Learned estimates of DFT results for possibly hypothetical materials (not simulated directly).

| Crystal | Symmetry | Functional | Remark | Result |
|---|---|---|---|---|
| LaK₃P₂S₈ (001) | P1̄ | ML-r2SCAN+rVV10 | - | IP 5.14 eV |
| CuCd3Br8 | C2/m | ML-r2SCAN+rVV10 | - | E_form -0.86 eV/atom |
| Pd₆CrTa | P4/mmm | ML-DFT-r2SCAN | - | plasma energy ħω_p 3.04 eV |
| 1L SnO/graphite | - | ML-r2SCAN+rVV10 with HSE06 band edges | this method failed a lab check | n-type SBH 2.38 eV |